Learned estimates of DFT results for possibly hypothetical materials (not simulated directly)

Task: estimate the ML-r²SCAN result for wurtzite LiCl.
Answer: effective mass of the electron polaron 0.76 mₑ